# ML estimates for real and hypothetical materials

ML-DFT (r2SCAN) gives BaCaMg6O8 (P212121) a Debye temp. of 614 K.
ML-DFT (r2SCAN) predicts that MgPdPtAg (Pmm2) has a Debye temp. of 278 K.
ML-DFT (r2SCAN) predicts that Mn₃GeN (Pm3̄m, No. 221) has a Debye temp. of 415 K.
ML-DFT (r2SCAN) gives Y₂Cu₅Bi (P4/mmm, No. 123) a Debye temp. of 253 K.
ML-DFT (r2SCAN) predicts that Sr₂CaEu₂₄In₈Cu₄ (C2/m, No. 12) has a Debye temp. of 148 K.
ML-DFT (r2SCAN) predicts that V₂ZnPtCu₂In₂ (P4̄m2, No. 115) has a Debye temp. of 281 K.
ML-DFT (r2SCAN) predicts that Rb₂Nb₃O₅Br₇ (C2/c, No. 15) has a Debye temp. of 206 K.
ML-DFT (r2SCAN) gives Zr4GeSi7 (P-1) a Debye temp. of 558 K.